Estimates from a network trained on simulations for known or invented materials

ML-r2SCAN meta-GGA predicts that Mg₃TeSe₂ (Cmc2₁) has a total (electronic + ionic) dielectric constant of 7.0.

ML-r2SCAN with HSE06 band edges predicts that a Pd₂Ga contact to Ga₂AsSb(001) (remark: this method failed a lab check) has an Ec − EF at the interface of 0.19 eV.

ML-HSE06 on a learned potential's paths gives Ca diffusion via vacancies in CaMo₃O₆ (Cm) (ion charge: 2, path: the easiest) a barrier height for migration of 1.15 eV.

ML-r2SCAN+rVV10 predicts that monolayer Sb2Te3 on CuZn(110) has a work of adhesion W_adh for rigid separation of 0.82 J/m^2.

ML-HSE06 hybrid DFT gives an Al dopant on an Y site (Al_Y) in Y₂O₃ (Ia-3) (remark: further charges may be stable) an ε(1+/0) − Ev of 0.87 eV.

ML-r2SCAN meta-GGA predicts that a neutral Co vacancy (V_Co) in NpCo₂Ge₂ (I4/mmm) (μ_Co at the Co-rich limit) has a formation energy E_f of 0.88 eV.

ML-r2SCAN meta-GGA predicts that Zn₂ZrS₄ (Imma) has a predicted band gap of 0.39 eV.

ML-r2SCAN+rVV10 predicts that amorphous (SiO₂)₀.₈₉₅(Ga₂O₃)₀.₁₀₅ (remark: a learned potential made the glass) has a mass density (ρ) of 2.56 g cm⁻³.

ML-HSE06 hybrid DFT predicts that CoHf3O7 (Cc) has a predicted band gap of 4.47 eV.

an ML model of a dielectric-dependent hybrid + spin-orbit coupling gives β-Al0.5In0.25Ga1.25O3/β-Al1.5Ga0.5O3 on β-Ga2O3(010) (remark: this method failed a lab check) a CBM of the second layer relative to the first layer of 1.24 eV.

ML-r2SCAN meta-GGA gives a neutral Y vacancy (V_Y) in Y₈GeC₇ (P-1) (μ_Y at the Y-rich limit) a formation energy E_f of 4.17 eV.

ML-r2SCAN+rVV10 with HSE06 band edges gives the PbSe(100) (Fm-3m)/InGaP₂(001) (P-4m2) [zincblende (100)] interface, lattice match 4 a VBM of the film relative to the substrate of 0.15 eV.

ML-r2SCAN+rVV10 gives amorphous (ZrO₂)₀.₉₆₄(La₂O₃)₀.₀₃₆ (remark: a learned potential made the glass) a Young's modulus E of 135 GPa.

ML-r2SCAN meta-GGA predicts that Na₆CrF₁₂ (P-1) has a ΔHf of -2.68 eV per atom.

ML-r2SCAN+rVV10 gives CsNa₂BiCl₆ (R3) a mh* of 12.1 mₑ.

ML-r2SCAN+rVV10 with HSE06 band edges predicts that the FeCo(110) (Pm-3m)/AlGaN₂(100) (Pmc2₁) [wurtzite (11-20)] interface (remark: this method failed a lab check) has an Ec − EF at the interface of 1.94 eV.

ML-r2SCAN meta-GGA predicts that a Ta₅B₆ contact to Ga₂AsSb(110) has an areal energy density of the interface of 1.60 J/m^2.

ML-r2SCAN+rVV10, without spin-orbit coupling, over all directions predicts that MgCdTe₂ (I-42d) has a conduction-band effective mass of 0.164 mₑ.

ML-r2SCAN+U predicts that the (10-14) surface of CaTe(BO3)2 (R-3) (from the bulk band edges) has an ionization potential of 6.06 eV.

ML-r2SCAN+rVV10 gives the (001) surface plane of SrNd₅ZnW₂O₁₃Cl₅ (P-1) a surface formation energy of 0.57 J/m^2.

ML-r2SCAN meta-GGA gives Zr₄AlSn (P4/mcc) a shear modulus μ of 64 GPa.

ML-GW (G₀W₀@r2SCAN) gives TlPS₄ (P-42c) a predicted band gap of 2.69 eV.

ML-r2SCAN+rVV10 predicts that LaMg₅ (P6/mmm) has a predicted band gap of 0.00 eV.

ML-r2SCAN+rVV10 predicts that a Pb(111)/Ca-ended CaTiO₃(010) stack (remark: this method failed a lab check) has a work of separation W_sep of 0.52 J/m^2.